Estimates, from a fitted model

Columns: ML-estimated average volume per atom [Å³ per atom]; ML-estimated Debye temperature θ_D [kelvin]
Gd2PPt: 22.6 230
Te3AuO3F15: 14.90 190
GdNiP3: 16.79 400
Ta2La2O9: 13.60 400
NaC6N4: 15.05 240
CdSn3C8Cu7N5: 16.69 240
B2Cs2O7Sc2 (P21/c): 14.85 350
LiHC5ClO: 12.51 300
GdGaBa3S6: 26.1 240
Li3BMo2V2O14 (P-1): 12.57 390
SnK3H5: 19.05 260
Sr3As2S8 (R-3c): 25.0 260
BaCsF3: 23.5 220
Zn11Si8Rh18: 13.17 400
MoH9N4Cl3: 11.83 270
FeNaSe2O6: 13.81 330
PdAsRu: 14.64 280
SnCs3Cl5: 37.2 130
H4GeTeNF7: 12.39 220
V3LiH2O9: 11.35 400
O7SbPr3: 14.40 430
CeKSiSe4: 28.7 190
Ce3Si2Cr6: 18.32 290
H6ZnC4S6: 15.19 230
AlSrO3: 11.25 560
OsCl3: 22.8 160
SmFe2B0.4Se1.6: 17.11 270
SmSeCl: 25.5 230
ZnRbC6N3O3: 17.13 240
Pd2TmB2 (Pnma): 13.35 300
Cs6SbAs: 46.6 110
Cu3PTe1.4Se0.6S2: 20.6 260